Machine-learning estimates, not calculations

cubic Cu<sub>3</sub>Au(100) with an orthorhombic ScGe(111) overlayer by ML-estimated r2SCAN+rVV10 => work of separation 2.7 J/m²
rhombohedral PdCoO<sub>2</sub>(0001) with a cubic V<sub>3</sub>Ge(110) overlayer by ML-estimated r2SCAN+rVV10 => work of separation 5.7 J/m²
tetragonal TaO<sub>2</sub>(100) with a cubic ScAl<sub>3</sub>(111) overlayer by ML-estimated r2SCAN+rVV10 => work of separation 1.8 J/m²
cubic NbC(100) with a CaCu5-type ThIr<sub>5</sub>(10-10) overlayer by ML-estimated r2SCAN+rVV10 => work of separation 3.1 J/m²
Cmcm TaB(111) on Pnma PtSi(011) by ML-estimated r2SCAN+rVV10 => work of separation 3.4 J/m²
marcasite-type CuSe<sub>2</sub>(010) with a TaN(10-10) [P-6m2] overlayer by ML-estimated r2SCAN+rVV10 => work of separation 0.4 J/m²
orthorhombic Cu<sub>2</sub>SnTe<sub>3</sub>(101) with a bcc K(100) overlayer by ML-estimated r2SCAN+rVV10 => work of separation 0.9 J/m²
hexagonal BeO(10-10) with a WC-type MoP(10-11) overlayer by ML-estimated r2SCAN+rVV10 (remark: this method failed a lab check: work of separation) => work of separation 1.6 J/m²